Machine-learning estimates, not calculations

crystal	symmetry	case	method	remark	result
wurtzite AlN	-	one Y atom in place of a host Al atom with substitutional S on the N site as its nearest neighbour	ML-predicted HSE06	shallow levels aren't counted	thermodynamic 0/-1 level above the valence band 5.6 eV
HfZrO4	Pc	complex of As replacing a Zr atom and Ta on the Hf site, an ordered alloy	ML-estimated HSE06	shallow levels aren't counted	+2/0 level below the conduction band minimum 2.25 eV
diamond-cubic Ge	-	1NN complex of a single Ge vacancy with the N interstitial	ML-predicted HSE06	-	binding energy (positive if they attract) (between neutral defects) 2.3 eV
θ-Al2O3	-	substitutional P on the Al sublattice diffusing with a Al vacancy, q = -1	ML-estimated r2SCAN	-	hopping barrier for long-range diffusion 3.59 eV